These calculated values have been blurred a little, so none is exact

| compound | space group | system | functional | remark | result |
|---|---|---|---|---|---|
| zinc-blende gallium arsenide | No. 216 | complex formed by Cu at the Ga position and As on the Ga site | approximate HSE06 | - | binding energy (Fermi energy at the conduction band edge, energy cost of separating the pair) 0.25 eV |
| wurtzite AlN | P63mc | C on N's site next to O on N's site | approximate HSE06 | - | binding energy (neutral defects, energy cost of separating the pair) 4.45 eV |
| α-gallium nitride | - | complex formed by Be in an interstitial position and Mg at the Ga position | approximate HSE06 | - | binding energy (Mg_Ga[-1] + Be_i[+2] ⇌ (Mg_Ga–Be_i)[+1], energy cost of separating the pair) 1.23 eV |
| rock-salt magnesium oxide | - | complex formed by H in an interstitial position and Sc at the Mg position | approximate HSE06 | - | binding energy (neutral defects, energy cost of separating the pair) 3.46 eV |
| α-Al2O3 | R-3c | C on O's site next to C on O's site | approximate HSE06 | C_O–C_O(+6) may not be converged; a level of C_O–C_O may be missing | binding energy (C_O[+3] + C_O[+3] ⇌ (C_O–C_O)[+6], energy cost of separating the pair) 0.39 eV |
| BN | F-43m | S on N's site next to S on N's site | approximate HSE06 | - | binding energy (Fermi energy at the valence band edge, energy cost of separating the pair) -0.8 eV |
| beta-silicon nitride | No. 176 | complex formed by a Si-site vacancy and Ti at the Si position | approximate HSE06 | Ti_Si–v_Si(0) can rearrange into a lower defect; the host may rearrange around Ti_Si–v_Si(0); Ti_Si–v_Si can rearrange into a lower defect; v_Si can rearrange into a lower defect | binding energy (neutral defects, energy cost of separating the pair) 0.18 eV |
| HfO2 | Pca21 | Sr on Hf's site next to Sr on Hf's site | approximate HSE06 | - | binding energy (Sr_Hf[-2] + Sr_Hf[0] ⇌ (Sr_Hf–Sr_Hf)[-2], energy cost of separating the pair) 0.32 eV |
| bixbyite indium oxide | No. 206 | complex formed by Mg at the In position and C at the O position | approximate HSE06 | C_O–Mg_In(+5) may not be converged; C_O(+6) may not be converged | binding energy (C_O[+6] + Mg_In[-1] ⇌ (C_O–Mg_In)[+5], energy cost of separating the pair) 3.24 eV |
| beta-gallium oxide | No. 12 | complex formed by S at the O position and Fe at the Ga position | approximate HSE06 | - | binding energy (neutral defects, energy cost of separating the pair) -0.25 eV |
| 3C-SiC | F-43m | B on C's site next to B on Si's site | approximate HSE06 | - | binding energy (B_C[+1] + B_Si[0] ⇌ (B_C–B_Si)[+1], energy cost of separating the pair) 1.71 eV |
| alpha-quartz silica | - | complex formed by P at the Si position and P at the Si position | approximate HSE06 | - | binding energy (P_Si[+1] + P_Si[+1] ⇌ (P_Si–P_Si)[+2], energy cost of separating the pair) -1.4 eV |